Nb3AuZn in P2_13; ML-DFT-r2SCAN; unscreened intraband plasma energy: 2.8 eV
Y14Ti2V8AgIr8Au7 in Imm2; ML-DFT-r2SCAN; unscreened intraband plasma energy: 1.9 eV